Surrogate-model predictions

| formula | theory | remark | W_sep [J m⁻²] |
|---|---|---|---|
| PtCoO2(0001) [R-3m] deposited on GaF3(10-14) [R-3c] | ML-estimated r2SCAN+rVV10 | this method failed a lab check: work of separation | 2.26 |